Al₈TmGd₇O₂₄ (P3̄m1); ML-HSE06 (remark: 4f levels left out); predicted band gap: 6.12 eV
zinc tin trioxide (Pm3̄m); ML-HSE06; predicted band gap: 2.10 eV
C₁₃Hg₂₁At₂Ir (P1); ML-HSE06; predicted band gap: 0.00 eV
barium aluminum sulfide (R3̄); ML-HSE06; predicted band gap: 4.38 eV
Pt₆Pd₉Mn₂TaSr (P4/mmm); ML-HSE06; predicted band gap: 0.00 eV
Cu₂(CrO₃)₂·H₂O (P2₁/c); ML-HSE06; predicted band gap: 3.01 eV
NiK₂Sb₂ (Cmcm); ML-HSE06; predicted band gap: 1.10 eV
CaMgV(PO4)2 (P21); ML-HSE06; predicted band gap: 3.77 eV
BeCd₄Si₅F₃₀ (R3̄); ML-HSE06; predicted band gap: 7.62 eV
Zn₃HgTe₄ (I4̄2m); ML-HSE06; predicted band gap: 1.64 eV
RbAl3Sb2Se2 (R3m); ML-HSE06+D3; predicted band gap: 1.72 eV
NaLiBr2F12 (R3m); ML-G0W0 with spin-orbit coupling; predicted band gap: 7.95 eV
BiAgCaSe₃ (P2₁/m); ML-HSE06; predicted band gap: 1.57 eV
In₂BaAsN₄ (P3̄c1); ML-GW (G0W0@HSE06); predicted band gap: 1.17 eV
Gd5Bi18IrO36 (P-3); ML-HSE06; predicted band gap: 2.46 eV
FeLa₃Br₃ (I4/mmm); ML-HSE06; predicted band gap: 0.00 eV
ZnBa₂O₃ (Imm2); ML-HSE06; predicted band gap: 3.08 eV
Pb₅BaBr₁₂ (C2/m); ML-HSE06+D3; predicted band gap: 3.53 eV
Rb₄PdI₆ (P4/mnc); ML-HSE06; predicted band gap: 2.15 eV
NiRb₂Si₅S₁₂ (P2₁); ML-HSE06; predicted band gap: 2.83 eV
Ag₃SeS₃Br (R3m); ML-HSE06; predicted band gap: 2.07 eV
PaOBr₂ (R3m); ML-HSE06; predicted band gap: 1.80 eV
Ti₄C₂Bi₂O (P3̄m1); ML-HSE06; predicted band gap: 0.00 eV
Te₃SnS₈ (R3̄m); ML-HSE06; predicted band gap: 0.74 eV